Surrogate-model predictions (not calculations).

When NaCd2Zn2As3 (space group R-3m) is calculated with ML-r²SCAN, the optical dielectric constant is 13.7. When BaY3TeBr3O15 (space group Aem2) is calculated with ML-r2SCAN and r2SCAN+rVV10, the optical dielectric constant is 3.48. When Rb2Pt3Se4 (space group Fmmm) is calculated with ML-r2SCAN and r2SCAN+rVV10, the optical dielectric constant is 6.92. We ran ML-HSE06 on perovskite TlCrO3 and found that its optical dielectric constant is 6.41.